Cs2Pt(NO2)4Br2 (P21/c, monoclinic) by ML-r2SCAN shifted to the HSE06 gap → absorption threshold for vertical transitions at α = 10 μm⁻¹ 3.6 eV